Learned estimates of DFT results for real and hypothetical materials (not calculations)

At the ML-r²SCAN level, triclinic NbMnO<sub>4</sub> (space group P-1) shows a predicted band gap of 1.05 eV. At the ML-PBEsol level, triclinic Cd<sub>3</sub>Ag<sub>6</sub>Sb<sub>4</sub>Se<sub>9</sub>S<sub>3</sub> (space group P1) shows a predicted band gap of 0.66 eV. At the ML-r2SCAN+U level, orthorhombic Zn<sub>2</sub>OF<sub>2</sub> (space group Ibam) shows a predicted band gap of 2.29 eV. According to ML-r²SCAN, Ca6Pa2Fe3Au3N7 (space group P2/m) has a predicted band gap of 0.00 eV. According to ML-r²SCAN, trigonal SnGaLiF<sub>6</sub> (space group P312) has a predicted band gap of 4.44 eV. At the ML-r2SCAN+rVV10 level, tetragonal CdCoS₂ (space group I-42d) shows a predicted band gap of 1.25 eV. At the ML-r²SCAN level, triclinic Zn<sub>2</sub>Cu<sub>2</sub>O<sub>3</sub> (space group P1) shows a predicted band gap of 0.05 eV. At the ML-r²SCAN level, orthorhombic ZnCa<sub>3</sub>Ge<sub>3</sub> (space group Imm2) shows a predicted band gap of 0.00 eV. At the ML-r2SCAN+rVV10 level, HfIn13Sn5O26 (space group Cmmm) shows a predicted band gap of 0.00 eV. According to ML-r2SCAN+U, olivine-type CaGeMnO<sub>4</sub> has a predicted band gap of 2.53 eV. According to ML-r²SCAN, tetragonal CuGa<sub>2</sub>O<sub>4</sub> (space group P4/mmm) has a predicted band gap of 0.87 eV. According to ML-r2SCAN+rVV10, monoclinic ReZn<sub>7</sub>Ag<sub>16</sub>Si<sub>8</sub>Te<sub>8</sub>Se<sub>24</sub> (space group Cm) has a predicted band gap of 0.41 eV. According to ML-r2SCAN+rVV10, K6S2Se (space group Cmmm) has a predicted band gap of 2.30 eV. At the ML-r²SCAN level, La2Co14B (space group P42/mnm) shows a predicted band gap of 0.00 eV. At the ML-r2SCAN+rVV10 level, hexagonal silver bromide (space group P6<sub>3</sub>mc) shows a predicted band gap of 1.46 eV. According to ML-r2SCAN+D4, La2SBr2 (space group Pnma) has a predicted band gap of 0.00 eV. According to ML-r²SCAN, hexagonal Sc<sub>3</sub>PdCa<sub>3</sub>P<sub>2</sub> (space group P-62m) has a predicted band gap of 0.00 eV. At the ML-r2SCAN+rVV10 level, triclinic ThMg<sub>2</sub>Te<sub>4</sub> (space group P1) shows a predicted band gap of 1.48 eV. At the ML-r²SCAN level, LaZr9Zn3 (space group Pm-3m) shows a predicted band gap of 0.00 eV. According to ML-r²SCAN, triclinic Cu<sub>3</sub>Ti<sub>2</sub>ZrGe<sub>3</sub> (space group P1) has a predicted band gap of 0.00 eV. According to ML-r²SCAN, monoclinic PdCu<sub>2</sub>O<sub>4</sub> (space group C2/m) has a predicted band gap of 0.00 eV. At the ML-r²SCAN level, SrLaCuN2 (space group I41/amd) shows a predicted band gap of 0.45 eV. According to ML-r²SCAN, MnSc4Se2S (space group P2/m) has a predicted band gap of 0.00 eV. According to ML-r²SCAN, tetragonal GaPd<sub>2</sub>Mg<sub>2</sub> (space group P4/mbm) has a predicted band gap of 0.00 eV.